Task: estimate the ML-DFT-r2SCAN result for tetragonal Au9Al3Mn2N [I4/mmm].
Answer: reflectance (dip in reflectance) 53.1 %